Rough figures, taken from calculations and perturbed at random.

The approximate HSE06 with spin–orbit coupling prediction for the valence band step from Al0.25Ga0.75P to AlAs0.1875P0.8125 of the AlP0.8125As0.1875–Ga0.75Al0.25P heterointerface, strained to Al0.375Ga0.625P (001) is -0.48 eV.
We report the approximate DFT-r2SCAN rigid work of separation for a CoTa/zirconia stack (remark: a learned potential made the glass) as 3.0 J/m2.
Question: For F migration by the vacancy mechanism in In2O3 (Ia-3, bixbyite, on O's site, paired with a vacancy of O, charge +1) (remark: r2SCAN's barrier changed by -0.48 eV from the smaller supercell to the larger, so it may not be converged in the cell's size; The final single points moved r2SCAN's barrier by +0.17 eV, so it depends on the k-points, or on which electronic state a run finds; At the lowest form or the saddle a carrier is only weakly bound, and spreads over much of the supercell), what is the energy of the highest-lying transition state in which the impurity atom moves in approximate DFT-HSE06? Answer: 0.62 eV.
We report the approximate DFT-HSE06 3D migration barrier for Sc-vacancy-assisted migration of Sc-site Be in bixbyite scandium oxide (Ia-3, -4 charge state) (remark: The guest and the vacancy have formal charges of one sign, so they may repel, and be kept together only by the definition) as about 2.43 eV.
The approximate DFT-r2SCAN value of the energy of the highest-lying transition state in which the impurity atom moves for Al-vacancy-assisted migration of Al-site B in zinc-blende aluminum arsenide (F-43m, -3 charge state) (remark: The lowest form's or the saddle's largest moves, in the smaller cell and then in HSE06, add up to over 0.8 Å, so HSE06's value is less sure) is 3.15 eV.
In approximate r2SCAN (VASP, relaxed), the ΔΦBn associated with the boron dopant replacing silicon at site 1 of atomic plane 4 (coordinated by 4 Si) at the interface between silicon and amorphous Ti0.50Si0.50, sample 14 is about 0.8 eV.
For the conduction band step from GaAs to AlAs of the AlAs/GaAs(001) heterojunction, approximate DFT-HSE06 yields about 0.17 eV.
For reference, the approximate DFT-r2SCAN migration barrier height along [1 1 -1] for Sc-vacancy-assisted migration of Sc-site Y in bixbyite scandium oxide (Ia-3, -3 charge state) is about 2.44 eV.
For the (2-/4-) transition level above the valence band for the Mg-Sn pair (Mg_Hf–Sn_Hf) in monoclinic hafnium oxide, the approximate PBE0 value is 4.92 eV.
For a system consisting of Ge migration by the interstitial mechanism in In2O3 (Ia-3, bixbyite, charge +4) (remark: r2SCAN's barrier changed by -0.67 eV from the smaller supercell to the larger, so it may not be converged in the cell's size), the approximate DFT-HSE06 3D migration barrier is 0.87 eV.
The valence band step from CaF2 to TiO2 that approximate r2SCAN+rVV10 with HSE06 band edges assigns to cubic calcium fluoride (111) with a titanium dioxide (101) [I4_1/amd] overlayer is 2.65 eV.
For a system consisting of a crystalline Nb3Au/hafnium oxide stack, interfacial oxygen 4.5 nm⁻² (remark: a learned potential made the glass), the approximate DFT-r2SCAN rigid work of separation is 2.4 J/m2.
Property: (0/2-) transition level above the valence band; system: the Cl-H pair (Cl_Te–H_i) in sphalerite zinc telluride (remark: the host may rearrange around Cl_Te–H_i(-2); at or just beyond a band edge in HSE06); approximate DFT-HSE06 value: 2.41 eV.
In approximate HSE06 with spin–orbit coupling, the valence band step from InAs0.25P0.75 to In0.875Ga0.125As0.8125P0.1875 associated with the In0.875Ga0.125As0.8125P0.1875–InP0.75As0.25 heterointerface, strained to In0.6875Ga0.3125As (001) is 0.29 eV.
For a system consisting of As_Ge at the a-Ti0.50(Si,Ge)0.50/Si0.5Ge0.5 contact (plane 5, site 3, 3 Ge + 1 Si neighbours, sample 9), the approximate r2SCAN (Ansatz, on VASP's structure, k points: 4) segregation energy ΔE_seg vs. bulk is about -0.23 eV.
The approximate r2SCAN+rVV10 with HSE06 band edges conduction band step from phosphorene to GeBi2Te4 for 1L-GeBi2Te4/1L-phosphorene is about -1.08 eV.
